Estimates from a network trained on simulations for real and hypothetical materials (not first-principles results)

When 1L-antimonene/TaN(110) is calculated with ML-r²SCAN+rVV10 with HSE06 band edges (remark: this method failed a lab check), the electron barrier is 0.9 eV.
When tetragonal AuCuHfF6 (P4/mmm) is calculated with ML-r2SCAN meta-GGA, the estimated band gap is 0.1 eV.
We ran ML-r²SCAN+rVV10 on a (10-1) slab of monoclinic dithulium trisulfide (P2_1/m) (from the bulk band edges) (remark: 4f levels left out) and found that its ionization energy is 5.8 eV.
When a (110) slab of cubic Ca4TiAs4 (P-43n) is calculated with ML-r2SCAN meta-GGA, the ionization energy is 3.4 eV.
We ran ML-r2SCAN meta-GGA on Y4Zr3SiO14 (P-4m2) and found that its hole mass is 2.9 m_e.
We ran ML-r2SCAN meta-GGA on a (100) slab of monoclinic Ca3CuSi3 (C2/m) and found that its surface energy is 0.9 J/m2.
We ran ML-HSE06+SOC on the InGaAs (In fraction 0.5625)/In0.9375Ga0.0625As0.1875P0.8125 heterojunction on a (110) InP substrate (remark: this method failed a lab check) and found that its electron barrier from the first layer into the second is 0.2 eV.
We ran ML-HSE06 hybrid DFT on tetragonal RbGa3 (I-4m2) and found that its estimated band gap is 0.5 eV.
We ran ML-HSE06 hybrid DFT on MnFe3F10 (P1) and found that its electronic permittivity is 2.6.
When monoclinic Rb4GeSiSe6 (Cm) is calculated with ML-r²SCAN+rVV10, the bulk modulus is 17 GPa.
We ran ML-r²SCANh on Be2IrO4 (P-43m) (remark: without LO-TO splitting) and found that its highest zone-center phonon frequency is 852 cm-1.
We ran ML-RPBE on a (010) slab of orthorhombic TiAl2 (Cmmm) and found that its adsorption energy of N by RPBE is -1.4 eV.
When monoclinic AmAl4O8 (C2/c) is calculated with ML-r2SCAN meta-GGA, the formation energy is -3.2 eV/atom.
When the point defect O(i) in rhombohedral SrCa3(CO3)4 (R32) is calculated with ML-r²SCAN with HSE06 band edges (remark: further charges may be stable), the transition level above valence band (+1/0) is 0.7 eV.
We ran an ML model of a dielectric-dependent hybrid+SOC on the KNb0.5Sb0.5O3/SrZrO3 heterojunction on a (001) CaZrO3 substrate (remark: this method failed a lab check) and found that its hole barrier from the first layer into the second is 0.1 eV.
When YbOCl (P4/nmm) is calculated with ML-HSE06 hybrid DFT, the electronic permittivity is 3.8.
When monoclinic SrCa3Ti6Pt2O16 (C2/m) is calculated with ML-r2SCAN meta-GGA, the estimated band gap is 0.9 eV.
We ran ML-r²SCAN with hybrid band edges on amorphous Ti0.7La0.3O1.85 on SiGe (remark: a learned potential made the glass; this method failed a lab check) and found that its electron barrier is 1.0 eV.
We ran ML-r²SCAN+rVV10 with HSE06 band edges on 1L-ZrS3/ZrC(100) (remark: this method failed a lab check) and found that its electron barrier is 0.0 eV.
We ran ML-HSE06 hybrid DFT on triclinic Ag6Se2SBr24 (P-1) and found that its estimated band gap is 1.8 eV.
We ran ML-r²SCAN+rVV10 with HSE06 band edges on I-42m Cu2ZnGeS4(001) on Im-3 IrP3(100) and found that its valence offset (film less substrate) is -0.9 eV.
When Ag2HgSiTe4 (Pc) is calculated with ML-HSE06 hybrid DFT, the estimated band gap is 1.2 eV.
When tetragonal Ta3SnGeTe8 (I4mm) is calculated with ML-r²SCAN+D4, the bulk modulus is 44 GPa.
When a neutral O vacancy in PbV2O7 (Pa-3) (O-rich) is calculated with ML-r²SCAN+U, the formation energy is 1.8 eV.